Machine-learning estimates for known or invented materials

non-crystalline silicon-carbon-nitrogen-hydrogen (30 at.% Si, 8 at.% C, 53 at.% N and 9 at.% H, density 2.494 g/cm³); ML-DFT-r2SCAN (remark: a learned potential made the glass); static dielectric constant 6.47
non-crystalline Sr₀.₈₉Al₀.₁₁O₁.₀₅; ML-DFT-r2SCAN (remark: a learned potential made the glass); static dielectric constant 13.4
non-crystalline La₀.₄₄Ta₀.₃₂Ti₀.₂₄O₁.₉₄; ML-DFT-r2SCAN (remark: a learned potential made the glass); static dielectric constant 22.5
amorphous Ge36As26Te22S16; ML-DFT-r2SCAN (remark: a learned potential made the glass); static dielectric constant 20.0